Note: every value here is a machine-learned estimate of the named method's result; none was calculated or measured. Some random noise has been added.

For a system consisting of Hf on the Ge site adjacent to a W interstitial (Hf_Ge–W_i) in zinc blende Si0.5Ge0.5 (ordered alloy structure), the surrogate HSE06 binding energy (positive if they attract) (between neutral defects) is about 0.79 eV.
Surrogate HSE06 | Al on Si's site next to Sc on Si's site in zinc-blende SiGe (F-43m, an ordered alloy) | binding energy of the complex for neutral defects (positive = bound) | 0.4 eV
System: a Nb interstitial defect neighboring a Ti-for-Hf substitution in HfO<sub>2</sub> (hafnium oxide) (Pca2<sub>1</sub>); functional: surrogate HSE06; binding energy (positive if they attract) (between neutral defects): about 2.1 eV.
For the Bi(0001)/V-terminated VB2(0001) (aluminium diboride type) interface after the addition of hydrogen at a coverage of 1.71 ML (remark: not checked against measurements), the surrogate r2SCAN relaxed work of adhesion is 0.57 J/m^2.
For a system consisting of Sc at a substitutional site next to Bi at a substitutional site (ScSi–BiSi) in diamond cubic elemental silicon (Fd3̄m, #227), the surrogate HSE06 pairing energy for neutral pair from neutral constituents (energy released on pairing) is about 2.44 eV.
